# Surrogate-model predictions for materials that may not exist

Task: estimate the ML-DFT (r2SCAN) result for Cu<sub>2</sub>PtMgS<sub>4</sub> [No. 115] (evaluated at temperature T = 300 K).
Answer: median speed (heat carriers) 2.15 km/s

Task: estimate the ML-r2SCAN+U result for NiCo2TeO6 [C2/c] (at 300 K).
Answer: median speed (heat carriers) 3.01 km/s

Task: estimate the ML-r2SCAN+rVV10 result for Zr<sub>3</sub>PtS<sub>8</sub> [No. 166] (evaluated at temperature T = 300 K).
Answer: median speed (heat carriers) 2.82 km/s

Q: What does ML-r2SCAN+U give for BaMnGaF<sub>7</sub> [No. 15] (evaluated at temperature T = 300 K)?
A: The median speed (heat carriers) is 2.02 km/s.

Q: What does ML-DFT (r2SCAN) give for Ba<sub>3</sub>Sc<sub>2</sub>S<sub>5</sub>F<sub>2</sub> [No. 139] (evaluated at temperature T = 300 K)?
A: The median speed (heat carriers) is 2.45 km/s.

Task: estimate the ML-DFT (r2SCAN) result for RbNaTiO3 [Cmcm] (at 300 K).
Answer: median speed (heat carriers) 3.06 km/s

Task: estimate the ML-r2SCAN+rVV10 result for SbOF3 [Aem2] (at 300 K).
Answer: median speed (heat carriers) 2.29 km/s

Q: What does ML-DFT (r2SCAN) give for Sr<sub>3</sub>YRhO<sub>6</sub> [No. 167] (evaluated at temperature T = 300 K)?
A: The median speed (heat carriers) is 3.08 km/s.

Task: estimate the ML-r2SCAN+rVV10 result for Mg<sub>6</sub>Al<sub>6</sub>Te<sub>10</sub>S<sub>5</sub> [No. 71] (evaluated at temperature T = 300 K).
Answer: median speed (heat carriers) 1.95 km/s

Task: estimate the ML-DFT (r2SCAN) result for SrCaMgSn2O7 [Cm] (at 300 K).
Answer: median speed (heat carriers) 3.28 km/s

Task: estimate the ML-DFT (r2SCAN) result for LiErSe<sub>2</sub> [No. 166] (evaluated at temperature T = 300 K).
Answer: median speed (heat carriers) 2.01 km/s

Task: estimate the ML-DFT (r2SCAN) result for SrGeOSe<sub>2</sub> [No. 19] (evaluated at temperature T = 300 K).
Answer: median speed (heat carriers) 1.66 km/s

Q: What does ML-r2SCAN+rVV10 give for Ba<sub>3</sub>In<sub>2</sub>Ga<sub>2</sub>PbSe<sub>10</sub> [No. 15] (evaluated at temperature T = 300 K)?
A: The median speed (heat carriers) is 1.51 km/s.

Task: estimate the ML-r2SCAN+rVV10 result for Cu2CdSiTe4 [I-42m] (at 300 K).
Answer: median speed (heat carriers) 1.85 km/s

Q: What does ML-r2SCAN+rVV10 give for V<sub>2</sub>GeAt<sub>2</sub>Au<sub>6</sub>S<sub>8</sub> [No. 156] (evaluated at temperature T = 300 K)?
A: The median speed (heat carriers) is 1.205 km/s.

Task: estimate the ML-DFT (r2SCAN) result for RbAc<sub>3</sub>F<sub>10</sub> [No. 225] (evaluated at temperature T = 300 K).
Answer: median speed (heat carriers) 2.03 km/s

Q: What does ML-r2SCAN+U give for ZnRh<sub>2</sub>O<sub>4</sub> (zinc rhodium oxide) [No. 141] (evaluated at temperature T = 300 K)?
A: The median speed (heat carriers) is 3.06 km/s.

Task: estimate the ML-r2SCAN+rVV10 result for HgMn<sub>3</sub>Te<sub>4</sub> [No. 115] (evaluated at temperature T = 300 K).
Answer: median speed (heat carriers) 1.30 km/s

Q: What does ML-r2SCAN+U give for Ni<sub>2</sub>GeRe<sub>2</sub>TeO<sub>14</sub> [No. 163] (evaluated at temperature T = 300 K)?
A: The median speed (heat carriers) is 2.44 km/s.

Q: What does ML-DFT (r2SCAN) give for GdUO<sub>4</sub> [No. 141] (evaluated at temperature T = 300 K)?
A: The median speed (heat carriers) is 2.84 km/s.

Task: estimate the ML-DFT (r2SCAN) result for CrTiF6 (chromium titanium fluoride) [P-1, no. 2] (at 300 K).
Answer: median speed (heat carriers) 3.37 km/s

Q: What does ML-DFT (r2SCAN) give for CaZn<sub>2</sub>F<sub>6</sub> [No. 162] (evaluated at temperature T = 300 K)?
A: The median speed (heat carriers) is 2.61 km/s.

Q: What does ML-r2SCAN+U give for Zn<sub>2</sub>FeRuO<sub>6</sub> [No. 146] (evaluated at temperature T = 300 K)?
A: The median speed (heat carriers) is 3.37 km/s.

Task: estimate the ML-DFT (r2SCAN) result for Sr<sub>2</sub>SiO<sub>4</sub> (strontium orthosilicate) [No. 14] (evaluated at temperature T = 300 K).
Answer: median speed (heat carriers) 2.85 km/s

Task: estimate the ML-r2SCAN+U result for Mg2CoNbO6 [Fm-3m] (at 300 K).
Answer: median speed (heat carriers) 4.54 km/s

Q: What does ML-DFT (r2SCAN) give for Ba<sub>3</sub>NiPdO<sub>6</sub> [No. 167] (evaluated at temperature T = 300 K)?
A: The median speed (heat carriers) is 2.65 km/s.

Task: estimate the ML-r2SCAN+U result for Ca<sub>2</sub>MgTe<sub>4</sub>O<sub>10</sub>Cl<sub>2</sub> [No. 2] (evaluated at temperature T = 300 K).
Answer: median speed (heat carriers) 2.12 km/s

Q: What does ML-DFT (r2SCAN) give for Tb<sub>2</sub>Cu(SO<sub>4</sub>)<sub>2</sub>(TeO<sub>3</sub>)<sub>2</sub> [No. 2] (evaluated at temperature T = 300 K)?
A: The median speed (heat carriers) is 2.37 km/s.

Task: estimate the ML-DFT (r2SCAN) result for KRhTe<sub>2</sub> [No. 164] (evaluated at temperature T = 300 K).
Answer: median speed (heat carriers) 1.85 km/s

Task: estimate the ML-r2SCAN+rVV10 result for ordered Mg<sub>0.25</sub>Cd<sub>0.75</sub>Te [No. 215] (evaluated at temperature T = 300 K).
Answer: median speed (heat carriers) 1.62 km/s

Q: What does ML-r2SCAN+rVV10 give for TiGeO<sub>3</sub> [No. 148] (evaluated at temperature T = 300 K)?
A: The median speed (heat carriers) is 3.63 km/s.